Surrogate-model predictions

When a substitutional Au impurity at the Si site complexed with a substitutional Cl impurity at the C site in 4H-SiC is calculated with ML-estimated HSE (remark: shallow levels aren't counted), the transition level above valence band (-1/-2) is 3.01 eV. We ran estimated HSE on a substitutional Be impurity at the Hf site complexed with vanadium in an interstitial position in ferroelectric orthorhombic HfO$_2$ (remark: shallow levels aren't counted) and found that its transition level above valence band (+3/+1) is 0.83 eV.